Machine-learning estimates, not calculations

According to ML-hybrid DFT (HSE06), Ti on Si's site next to vanadium (V, which isn't a vacancy) on Si's site in 4H-SiC [P63mc] (remark: shallow levels aren't counted) has a (+1/0) defect level above the top of the valence band of 1.06 eV. At the ML-estimated hybrid DFT (HSE06) level, a substitutional lithium impurity at the gallium site complexed with cobalt at an interstitial site (Li(Ga)–Co(i)) in wurtzite gallium nitride [P63mc] (remark: shallow levels aren't counted) shows a (+2/+1) defect level above the top of the valence band of 0.24 eV. At the ML-predicted hybrid DFT (HSE06) level, a substitutional scandium impurity at the lanthanum site complexed with a substitutional strontium impurity at the lanthanum site (ScLa–SrLa) in A-type lanthana shows a binding energy Eb (> 0 is attractive) for (Sc(La)–Sr(La))× formed from Sc(La)• + Sr(La)′ of 0.35 eV. According to estimated hybrid DFT (HSE06), carbon at an interstitial site complexed with hydrogen at an interstitial site (C(i)–H(i)) in ferroelectric orthorhombic hafnia (remark: shallow levels aren't counted) has a (-1/-3) defect level above the top of the valence band of 4.57 eV.